At the ML-HSE level, Sr2ZnNiO5 (space group P-62m) shows a predicted band gap Eg of 2.22 eV.